# Surrogate-model predictions for materials that may not exist (not simulated directly)

AuSbS(11-23) slab [P-3m1] by ML-r2SCAN meta-GGA -> surface energy per unit area 0.2 J/m²
Ta2RuSi [P4/mmm] by ML-r2SCAN meta-GGA -> plasma frequency ω_p 5.6 eV
ScPSe3S [P-1], substitutional bromine on the selenium site (Br(Se)) by ML-HSE06 hybrid DFT (remark: further charges may be stable) -> E(+/0) - E_VBM 1.3 eV
Y3Pt5Se [Pmmn], neutral Se vacancy, Se-rich by ML-r2SCAN meta-GGA -> energy of formation 2.1 eV
Y3RhPt2 [Cmmm] by ML-r2SCAN meta-GGA -> plasma frequency ω_p 5.9 eV
MgZn7O8 [Cm], substitutional nitrogen on the oxygen site (N(O)), in the growth environment that most promotes this defect by ML-r2SCAN with HSE06 band edges (remark: further charges may be stable) -> midgap formation energy 2.4 eV
PuCuSi2Ni [I4/mmm] by ML-r2SCAN meta-GGA -> K_0 130 GPa
ErIrSi [Pnma] by ML-r2SCAN meta-GGA (remark: without LO-TO splitting) -> top zone-centre optical mode 369 cm-1
CsIr2O6 [Fd-3m], neutral oxygen vacancy (V(O)), O-rich regime by ML-r2SCAN meta-GGA -> energy of formation 1.4 eV
ZrAl4NiAgW31 [P-6m2] by ML-r2SCAN meta-GGA -> K_0 276 GPa
Ru impurity in HCP Co at T = 600 K by ML-r2SCAN meta-GGA -> Gibbs energy of GB segregation -0.2 eV
Lu3Ga–amorphous ZrO2 interface by ML-r2SCAN meta-GGA (remark: a learned potential made the glass) -> W_sep (unrelaxed) 4.6 J/m²